Surrogate-model predictions

monoclinic HfO2 (space group P21/c), complex of Ta at a Hf site and a Cr_i interstitial; ML-HSE06 (remark: shallow levels aren't counted); +2/+1 ionization level above the VBM 3.39 eV